Rough figures, taken from calculations and perturbed at random.

System: Mg on B's site next to Si on B's site in h-BN (P63/mmc) (remark: the host may rearrange around Mg_B–Si_B(-1)); functional: approximate hybrid DFT (HSE06); charge-state transition level (0/−) under the CBM: 1.35 eV.
Q: What is the approximate hybrid DFT (HSE06) energy barrier for migration along [0 0 1] for interstitial manganese diffusion in rutile tin(IV) oxide (#136, +3 charge state, unpaired electrons: 4)? A: 0.65 eV.
Density functional theory with approximate hybrid DFT (HSE06) puts the migration energy (E_m) for three-dimensional transport for interstitial ruthenium diffusion in zincblende boron nitride (#216, +1 charge state, unpaired electrons: 1) at 2.16 eV.
Q: What is the approximate r2SCAN with HSE06 band edges electron barrier height for the ScSe/O-terminated diamond(100) interface (remark: this method failed its lab check)? A: about 2.74 eV.
Using approximate DFT (r2SCAN), we find that the energy barrier for migration along [0 0 1] for H migration by the interstitial mechanism in Ru (P63/mmc, hcp) is about 0.4 eV.
When Vac_Zn-mediated Be_Zn diffusion in zincblende zinc(II) sulfide (#216, -2 charge state) is treated with approximate DFT (r2SCAN), the highest solute-jump saddle-point energy E_sp is about 1.91 eV.
The predicted pairing energy (E_F at midgap, energy released on pairing) for a vacant indium site paired with a phosphorus-on-indium antisite in indium monophosphide (remark: P_In–v_In can rearrange into a lower defect; v_In can rearrange into a lower defect), using approximate hybrid DFT (HSE06), is about 1.4 eV.
For Sb for Si in plane 2 (site 4, with 2 Ni and 3 Si as neighbours) at a contact of amorphous Ni0.50Si0.50 on Si, sample 1, approximate r2SCAN (VASP, relaxed) gives the segregation energy ΔE_seg vs. bulk as about -0.34 eV.
For reference, the approximate hybrid DFT (HSE06) pairing energy ((F_O–F_O)′′ formed from F_O′ + F_O′, energy released on pairing) for substitutional fluorine on the oxygen site paired with substitutional fluorine on the oxygen site in theta-aluminium oxide (#12) is about 0.6 eV.
The (0 0 1) in-plane migration barrier that approximate hybrid DFT (HSE06) assigns to interstitial zirconium diffusion in tetragonal tin(II) oxide (#129, +2 charge state) (remark: In r2SCAN a form with the displaced host atom further from the guest, or the host further rearranged, lies up to 0.6 eV below the lowest compact form; The lowest form's or the saddle's largest moves, in the smaller cell and then in HSE06, add up to over 0.8 Å, so HSE06's value is less sure) is 2.31 eV.
The approximate DFT (r2SCAN) value of the energy barrier for migration along [1 0 0] for interstitial iron diffusion in ordered ferroelectric Hf0.5Zr0.5O2 (#7, +3 charge state, unpaired electrons: 1) (remark: If the spin changes on the way, to 3 unpaired electrons, the barrier in r2SCAN in the smaller cell could be as low as 2.37 eV; If the spin changes on the way, to 5 unpaired electrons, the barrier in r2SCAN could be as low as 2.23 eV; If the spin changes on the way, to 5 unpaired electrons, the barrier in HSE06 could be as low as 2.06 eV) is 3.20 eV.
System: F_i at the Ge/Si(001) heterointerface (0.84 x 10^14 cm^-2); functional: approximate DFT (r2SCAN); E_seg (from bulk Ge): -0.08 eV.
The approximate HSE06 + SOC number for the VBO (In0.5Ga0.5As0.1875P0.8125 − Al0.1875Ga0.8125As0.875P0.125) of In0.5Ga0.5As0.1875P0.8125/Al0.1875Ga0.8125As0.875P0.125 on GaAs(001) is about -0.22 eV.
System: Vac_Ag-mediated Co_Ag diffusion in metallic silver; functional: approximate DFT (r2SCAN); highest solute-jump saddle-point energy E_sp: 0.49 eV.
We report the approximate DFT (r2SCAN) E(solute at interface) − E(solute in bulk In0.5Al0.5As) for Mg substituting for Al or In at the In0.5Al0.5As/InP(001) interface (1.43 x 10^14 cm^-2) as -0.02 eV.
Note that the approximate r2SCAN+rVV10 with HSE06 band edges CBO (WTeSe − WSe2) for monolayer WTeSe stacked on monolayer WSe2 is about -0.5 eV.
Based on approximate DFT (r2SCAN), the lowest energy found relative to the nearest-neighbour configuration for defects 4.71 Å apart in charge state +1 for a substitutional phosphorus atom paired with a substitutional carbon atom in germanium is estimated at -0.5 eV.
